Properties predicted by machine learning for known or invented materials

ML-r2SCAN+U run on Li4FeSi2O7 [Cc, no. 9], (010) surface plane, from the bulk band edges finished: CBM depth below vacuum = 1.4 eV
ML-HSE06 run on SrLu2Ta2N6 [I4/mmm, no. 139], (101) surface plane, from the bulk band edges finished: CBM depth below vacuum = 2.9 eV